ML-r²SCAN+rVV10 with HSE06 band edges predicts that Fm-3m ZrO2(110) on F-43m SiGe(110) has a VBO (ZrO$_{2}$ relative to SiGe) of -4.1 eV. ML-r²SCAN+rVV10 with HSE06 band edges gives CuBSe$_{2}$(110) on a Si(100) substrate a VBO (CuBSe$_{2}$ relative to Si) of -0.3 eV. ML-r²SCAN+rVV10 with HSE06 band edges gives ScNbO$_{4}$(110) on a SnSb$_{2}$Te$_{4}$(0001) substrate a VBO (ScNbO$_{4}$ relative to SnSb$_{2}$Te$_{4}$) of -3.3 eV. ML-r²SCAN+rVV10 with HSE06 band edges predicts that SiC(110) [F$\bar{4}$3m] on a Pb$_{2}$ZrTiO$_{6}$(110) [perovskite (100)] substrate has a VBO (SiC relative to Pb$_{2}$ZrTiO$_{6}$) of 1.5 eV. ML-r²SCAN+rVV10 with HSE06 band edges gives R-3m YOF(0001) on Fd-3m Si(111), fit 2 a VBO (YOF relative to Si) of -3.5 eV. ML-r²SCAN+rVV10 with HSE06 band edges predicts that NaF(100) on a TmOI(001) substrate (remark: 4f levels left out) has a VBO (NaF relative to TmOI) of -2.0 eV. ML-r²SCAN+rVV10 with HSE06 band edges gives MgS(100) on a LiCl(100) substrate a VBO (MgS relative to LiCl) of 2.1 eV. ML-r²SCAN+rVV10 with HSE06 band edges gives P41212 MgAs4(100) on P2/c InTaO4(010) a VBO (MgAs$_{4}$ relative to InTaO$_{4}$) of 3.2 eV. ML-r²SCAN+rVV10 with HSE06 band edges predicts that Na$_{2}$Se(111) on a Sc$_{2}$S$_{3}$(001) substrate has a VBO (Na$_{2}$Se relative to Sc$_{2}$S$_{3}$) of -0.1 eV. ML-r²SCAN+rVV10 with HSE06 band edges predicts that GaSb(110) on a monoclinic BiVO$_{4}$(010) substrate has a VBO (GaSb relative to BiVO$_{4}$) of 2.8 eV. ML-r²SCAN+rVV10 with HSE06 band edges gives MgF$_{2}$(100) on a Ca$_{2}$Ge(100) substrate a VBO (MgF$_{2}$ relative to Ca$_{2}$Ge) of -7.2 eV. ML-r²SCAN+rVV10 with HSE06 band edges predicts that PtO$_{2}$(010) on a HfS$_{2}$(0001) substrate has a VBO (PtO$_{2}$ relative to HfS$_{2}$) of -0.8 eV.